Output of a DFT surrogate for real and hypothetical materials (not first-principles results).

We ran ML-r2SCAN with hybrid band edges on amorphous B0.6Sc0.4O1.5 on InGaAs2 (remark: a learned potential made the glass; this method failed a lab check) and found that its conduction band offset (insulator relative to the semiconductor) is 3.79 eV.

We ran ML-r2SCAN+rVV10 and HSE06 on the manganese indium aluminum telluride MnInAlTe4 (space group I-4) and found that its electronic contribution to the dielectric constant is 7.38.

We ran ML-r2SCAN meta-GGA on a neutral Cd vacancy in KAuCd3 (space group I4mm) (Cd-rich) and found that its formation energy E_f is 0.61 eV.

When Y2Co4SiP3 (space group P-4m2) is calculated with ML-r2SCAN meta-GGA, the plasma frequency is 3.62 eV.

When Al3Ir/amorphous HfSiO4 is calculated with ML-r2SCAN meta-GGA (remark: a learned potential made the glass; this method failed a lab check), the effective work function of the metal on the dielectric is 3.97 eV.

We ran ML-r2SCAN+rVV10 on K4BaTa2S8 (space group Ibam) and found that its me* is 1.87 m0.

When Cmc21 Rb2Se3 (010)/Fm-3m K2O (110) is calculated with ML-r2SCAN+rVV10 (remark: this method failed a lab check), the ideal work of separation (W_sep) is 0.50 J m-2.

We ran ML-HSE06 hybrid DFT on ZnTi3Nb4O17 (space group Cmcm) and found that its electronic contribution to the dielectric constant is 4.77.

When Fm-3m KH (100)/P-3m1 CaZn2P2 (10-11) is calculated with ML-r2SCAN+rVV10 (remark: this method failed a lab check), the ideal work of separation (W_sep) is 0.67 J m-2.

When the silver copper chloride Ag3CuCl4 (space group Pmn21) is calculated with ML-r2SCAN and r2SCAN+rVV10, the electronic contribution to the dielectric constant is 4.29.

We ran ML-r2SCAN meta-GGA on intermetallic Mg5MnNb13In3 (space group Pc) and found that its shear modulus is 41.7 GPa.

When ThZr3CN2 (space group P3m1) is calculated with ML-r2SCAN meta-GGA, the enthalpy of formation is -1.34 eV/atom.

When two-layer Sr3Cu2O4I2 is calculated with ML-r2SCAN+rVV10 (remark: this method failed a lab check), the work of adhesion (Wad) is 0.293 J m-2.

We ran ML-r2SCAN meta-GGA on amorphous SiO2/HfO2 with an oxide layer of 50% Cu and 50% V, at 3.6×10¹⁴ cations/cm² (remark: a learned potential made the glass; this method failed a lab check; the HfO2 is largely crystalline) and found that its Vth shift is -0.325 V.

When Bi3Fe/amorphous SiO2 is calculated with ML-r2SCAN meta-GGA (remark: a learned potential made the glass; this method failed a lab check), the effective work function of the metal on the dielectric is 4.05 eV.

We ran ML-r2SCAN meta-GGA on Zn3V/amorphous Al2O3 (remark: a learned potential made the glass) and found that its unrelaxed work of separation is 0.82 J m-2.